A fitted model's guesses for real and hypothetical materials (not calculations)

Task: estimate the ML-r²SCAN+rVV10 result for Hf₀.₉In₀.₀₅Ta₀.₀₅O₂ glass (remark: a learned potential made the glass).
Answer: density 9.36 g/cm³

Task: estimate the ML-DFT (r2SCAN) result for Fe₀.₆₁B₀.₂₆Ta₀.₁₃ glass (remark: a learned potential made the glass).
Answer: density 9.24 g/cm³